Estimates for ideal, clean interfaces

F-43m LiAlSi(100)/I-42m Cu<sub>2</sub>CdSiTe<sub>4</sub>(001) interface by ML-r2SCAN+rVV10 -> work of separation W<sub>sep</sub> 1.56 J m⁻²
Ta<sub>3</sub>N<sub>5</sub>(110) covered by Ce(001) by ML-r2SCAN+rVV10 (remark: this method failed its lab check) -> work of separation W<sub>sep</sub> 2.47 J m⁻²
Im-3m Fe(100)/Fm-3m Cu(110) interface by ML-r2SCAN+rVV10 -> work of separation W<sub>sep</sub> 3.3 J m⁻²
Fm-3m Yb(111)/Pm-3m ZrRu(100) interface by ML-r2SCAN+rVV10 -> work of separation W<sub>sep</sub> 3.3 J m⁻²
Pm-3m PrB<sub>6</sub>(111)/R-3 CaPtF<sub>6</sub>(01-12) interface by ML-r2SCAN+rVV10 (remark: this method failed a lab check: work of separation) -> work of separation W<sub>sep</sub> 1.62 J m⁻²
P6<sub>3</sub>/mmc Ru(0001)/I4<sub>1</sub>/amd TbPO<sub>4</sub>(100) interface by ML-r2SCAN+rVV10 (remark: this method failed a lab check: work of separation) -> work of separation W<sub>sep</sub> 1.01 J m⁻²
I4/mmm WSi2(110) on F-43m ZnS(100) by ML-r2SCAN+rVV10 (remark: this method failed a lab check: work of separation) -> work of separation W<sub>sep</sub> 1.28 J m⁻²
R-3 Pd<sub>20</sub>Te<sub>7</sub>(01-12)/C2/m AlNbO<sub>4</sub>(001) interface by ML-r2SCAN+rVV10 (remark: this method failed a lab check: work of separation) -> work of separation W<sub>sep</sub> 0.59 J m⁻²
F-43m InP(100) on F-43m BN(100) by ML-r2SCAN+rVV10 -> work of separation W<sub>sep</sub> 2.21 J m⁻²
Pnma ZrPtGe(001)/Ccce AuSn<sub>4</sub>(001) interface by ML-r2SCAN+rVV10 -> work of separation W<sub>sep</sub> 1.96 J m⁻²
P-6m2 MoC(10-11)/P6<sub>3</sub>/mmc Ti<sub>2</sub>InN(0001) interface by ML-r2SCAN+rVV10 -> work of separation W<sub>sep</sub> 4.9 J m⁻²
Fm-3m NbC(100)/I4/mcm Zr<sub>2</sub>Ni(101) interface by ML-r2SCAN+rVV10 -> work of separation W<sub>sep</sub> 3.29 J m⁻²
P6<sub>3</sub>/mmc MoS<sub>2</sub>(0001)/F-43m SiC(111)B interface by ML-r2SCAN+rVV10 -> work of separation W<sub>sep</sub> 0.71 J m⁻²
Pm-3m TiRe(111) on I4/mmm RbAgO(110) by ML-r2SCAN+rVV10 (remark: this method failed a lab check: work of separation) -> work of separation W<sub>sep</sub> 1.86 J m⁻²
Zn(0001) on CoSi2(110) (fluorite structure) by ML-r2SCAN+rVV10 (remark: this method has passed no lab check, and failed one on pairs that react) -> work of separation W<sub>sep</sub> 2.07 J m⁻²
P4<sub>1</sub>32 Ta<sub>3</sub>Al<sub>2</sub>C(110)/R-3m LiPb(01-12) interface by ML-r2SCAN+rVV10 -> work of separation W<sub>sep</sub> 2 J m⁻²
Fm-3m ThN(110) on Pnma Ni2Si(001) by ML-r2SCAN+rVV10 -> work of separation W<sub>sep</sub> 3.9 J m⁻²
Pnma PtSi(100)/I-42d MgSiAs<sub>2</sub>(100) interface by ML-r2SCAN+rVV10 (remark: this method failed a lab check: work of separation) -> work of separation W<sub>sep</sub> 2.1 J m⁻²
Fm-3m Rb<sub>2</sub>Se(111)/P6<sub>3</sub>/mmc BaAgSb(0001) interface by ML-r2SCAN+rVV10 -> work of separation W<sub>sep</sub> 0.7 J m⁻²
Im-3m Ra(110)/Fm-3m Co<sub>2</sub>MnGa(110) interface by ML-r2SCAN+rVV10 -> work of separation W<sub>sep</sub> 1.82 J m⁻²
Pm-3m PrMg(111)/Pm-3m YPt<sub>3</sub>(111) interface by ML-r2SCAN+rVV10 -> work of separation W<sub>sep</sub> 3.38 J m⁻²
Cmcm ZrTe<sub>5</sub>(010)/P-3m1 CaMg<sub>2</sub>Sb<sub>2</sub>(0001) interface by ML-r2SCAN+rVV10 (remark: this method failed a lab check: work of separation) -> work of separation W<sub>sep</sub> 0.35 J m⁻²
P63/mmc Mo2GaC(0001) on I4/mmm TiAl3(112) by ML-r2SCAN+rVV10 -> work of separation W<sub>sep</sub> 4.48 J m⁻²
Pm-3m TiRu(111)/C2/c GdNbO<sub>4</sub>(010) interface by ML-r2SCAN+rVV10 (remark: this method failed a lab check: work of separation) -> work of separation W<sub>sep</sub> 1.87 J m⁻²
Pnma Ru<sub>2</sub>Si(010)/P4/mmm FePt(100) interface by ML-r2SCAN+rVV10 -> work of separation W<sub>sep</sub> 4.46 J m⁻²
Fm-3m Pd(110)/P6<sub>3</sub>/mmc Co(10-10) interface by ML-r2SCAN+rVV10 -> work of separation W<sub>sep</sub> 4.11 J m⁻²
Pm-3m PrCd(111)/P6<sub>3</sub>/mmc Ti(10-11) interface by ML-r2SCAN+rVV10 -> work of separation W<sub>sep</sub> 2.66 J m⁻²
I-42d AgGaTe<sub>2</sub>(101)/F-43m YPtSb(100) interface by ML-r2SCAN+rVV10 -> work of separation W<sub>sep</sub> 1.15 J m⁻²
P4<sub>2</sub>/mnm CrO<sub>2</sub>(101)/C2/m NbAs<sub>2</sub>(001) interface by ML-r2SCAN+rVV10 -> work of separation W<sub>sep</sub> 2.67 J m⁻²
Ir(111) on ScN(001) (rock salt structure) by ML-r2SCAN+rVV10 (remark: this method failed its lab check) -> work of separation W<sub>sep</sub> 2.17 J m⁻²
Pm-3m BaNbO<sub>3</sub>(111)/P4<sub>1</sub>32 Ta<sub>3</sub>Al<sub>2</sub>C(100) interface by ML-r2SCAN+rVV10 -> work of separation W<sub>sep</sub> 3.03 J m⁻²
P6<sub>3</sub>/mmc Hf(0001)/P6/mmm ScB<sub>2</sub>(11-20) interface by ML-r2SCAN+rVV10 -> work of separation W<sub>sep</sub> 4.41 J m⁻²